About these data: all values are estimated by a machine-learned model of the named method and are neither calculated nor measured. Some random noise has been added.

The attachment energy (one extra neutral interstitial joining a neutral cluster, positive if bound) obtained with surrogate HSE06 for one Ag atom in an interstitial position trapped by a vacant site bordered by one Bi in substitutional positions in germanium is about 2.5 eV.
When Ru on the Si sublattice and one Cl atom in place of a host Si atom side by side in silicon is treated with surrogate HSE06, the pair binding energy (energy of the isolated neutral defects minus that of the neutral pair) is 2.2 eV.
The predicted pair binding energy (neutral charge states, negative if unbound) for SiGe with O on the Ge sublattice sitting right next to one Ba atom in place of a host Si atom, using surrogate HSE06, is 3.6 eV.
Checked the surrogate HSE06 neutral-pair binding energy (positive when the pair is more stable than its separate neutral parts) for Al at an interstitial site immediately neighbouring substitutional Ge on the Si site in silicon and got 0.2 eV.
Here the pair binding energy for As occupying one Ge site and the Cu interstitial side by side in SiGe (remark: all defects neutral) is given by surrogate HSE06 as 0.1 eV.
The predicted neutral-state binding energy for a defect pair in Ge (Fd-3m) with substitutional Br on the Ge site next to the C_i defect, using surrogate HSE06, is 2.13 eV.
The surrogate HSE06 prediction for the attachment energy (one extra neutral interstitial joining a neutral cluster, positive if bound) of the B_i defect bound to the dopant-decorated vacancy InV in Ge (Fd-3m) is 4.9 eV.
System: a single Zn3BV defect in Si (remark: all defects neutral); functional: surrogate HSE06; total vacancy-dopant binding energy: 5.7 eV.
In surrogate HSE06, the binding energy (cost of moving the two defects far apart, all species neutral) associated with the nearest-neighbour configuration of Be on the Si sublattice and a substitutional Ni atom in silicon is 0.72 eV.
The surrogate HSE06 defect binding energy (pair and separate parts all uncharged, positive means bound) for the Pd interstitial directly beside a substitutional Na atom in Ge (Fd-3m) is 2.3 eV.
With exchange and correlation described by surrogate HSE06, the interstitial detachment energy (cost of moving the added interstitial far from the cluster, all species neutral) for the Nb_i defect trapped by a single Be4V defect in Ge (Fd-3m) is 2.25 eV.
The surrogate HSE06 value of the pair binding energy (neutral charge states, negative if unbound) for the Zn_Ge substitutional defect adjacent to a single vacancy in Ge (Fd-3m) is 0.8 eV.
